# Approximate values from a learned model for known or invented materials

[ML-r²SCAN+rVV10] Sn2TiSe6 (C2/c, No. 15): elastic constant (C11) = 44 GPa
[ML-r²SCAN+rVV10] Mn4Zn3CuNi4Te12 (P21/m, No. 11): elastic constant (C11) = 71 GPa
[ML-DFT-r2SCAN] AgCdO(AsO4) (Pnnm, No. 58): elastic constant (C11) = 88 GPa
[ML-DFT-r2SCAN] Y4CuAg3 (P4/mmm, No. 123): elastic constant (C11) = 113 GPa
[ML-DFT-r2SCAN] HfW3 (Immm, No. 71): elastic constant (C11) = 377 GPa
[ML-DFT-r2SCAN] La2MnIr3 (R-3m): elastic constant (C11) = 239 GPa
[ML-DFT-r2SCAN] Ca16Si12CN3 (C2221, No. 20): elastic constant (C11) = 119 GPa
[ML-r²SCAN+rVV10] BaHf4As8 (R-3m, No. 166): elastic constant (C11) = 139 GPa
[ML-DFT-r2SCAN] PdCu2Hf3 (Cmmm, No. 65): elastic constant (C11) = 196 GPa
[ML-r²SCAN+rVV10] BaZr4Bi2 (P42/mnm, No. 136): elastic constant (C11) = 99 GPa
[ML-r²SCAN+rVV10] Y5SnZn4 (Immm, No. 71): elastic constant (C11) = 113 GPa
[ML-r²SCAN+rVV10] La6Ge3Se7S8 (I-4): elastic constant (C11) = 99 GPa